Formula & Theory & Dipole-induced potential shift at the interface [eV] \\
\hline
Pa$\bar{3}$ SrN$_{2}$O$_{6}$ (110) deposited on I$\bar{4}$2d GeO$_{2}$ (001), coincidence cell 2 & ML-r²SCAN+rVV10 & -1.56 \\
R$\bar{3}$m KErTe$_{2}$ (11$\bar{2}$0) deposited on Cmcm BaPdS$_{2}$ (110) & ML-r²SCAN+rVV10 & 0.90 \\
I4/mmm ZrAl3(001) on P21/m HfS3(001) & ML-r²SCAN+rVV10 & -0.60 \\
Fm$\bar{3}$m RbF (100) deposited on Pmn2$_{1}$ Ag$_{3}$PS$_{4}$ (100) & ML-r²SCAN+rVV10 & -1.40 \\
Cm InGa$_{3}$N$_{4}$ (010) [wurtzite (11-20)] deposited on P4/nmm BiOF (001) & ML-r²SCAN+rVV10 & 0.85 \\
Fm-3m NbN(100) on F-43m GaAs(111)B & ML-r²SCAN+rVV10 & -1.24 \\
Pm-3m ScPd3(110) on F-43m GaP(110) & ML-r²SCAN+rVV10 & -0.54 \\
Fm$\bar{3}$m Rb$_{2}$O (111) deposited on P6$_{3}$mc ZnO (11$\bar{2}$0), coincidence cell 2 & ML-r²SCAN+rVV10 & -2.61 \\
Im-3m Nb(110) on F-43m InP(110) & ML-r²SCAN+rVV10 & 0.28 \\
Pnnm FeSe$_{2}$ (010) deposited on Pnma GeS (001) & ML-r²SCAN+rVV10 & 0.28 \\
R$\bar{3}$m RbSmS$_{2}$ (10$\bar{1}$4) deposited on I4/mmm Sm$_{2}$O$_{2}$Te (102), coincidence cell 3 & ML-r²SCAN+rVV10 & -0.17 \\
R$\bar{3}$c PrAlO$_{3}$ (10$\bar{1}$4) deposited on Fd$\bar{3}$m La$_{2}$Hf$_{2}$O$_{7}$ (110) & ML-r²SCAN+rVV10 & 0.81 \\